# Approximate values from a learned model for possibly hypothetical materials

Task: estimate the ML-r²SCAN result for Ba6 Ca7 H26 (Immm, #71) (remark: without LO-TO splitting).
Answer: ω_max(Γ) 1266 cm^-1

Q: What does ML-r²SCAN give for Ac3 B2 N4 (Immm, #71) (remark: without LO-TO splitting)?
A: The ω_max(Γ) is 1107 cm^-1.